Estimates, from a fitted model

Columns: ML-estimated heat of formation [eV/atom]; ML-estimated melting point [K]; ML-estimated Debye θ [K]
Hf-Be compound HfBe: -0.20 1973 332
Au-Na compound Au1.2Na0.8: -0.31 989 176
monoclinic GdCl3O9 (P21/c): -0.78 579 269
BaCo2O4 (barium cobalt oxide): -1.9 1755 342
Mg-Ti-Al compound MgTiAl2: -0.29 1461 575
YGe3 (Pm-3m): -0.52 1246 303
Ba5Al6O14 (barium aluminum oxide): -3.4 2070 375
CdCS3: -0.28 863 231